crystal, symmetry, theory, remark, result
Sb(0001) on MgO(001) (rock salt structure), -, ML-r2SCAN+rVV10, this method failed a lab check, interface separation energy 0.31 J/m2
Co4Ga, "I4/m, tetragonal", ML-DFT-r2SCAN, -, predicted bandgap energy 0.00 eV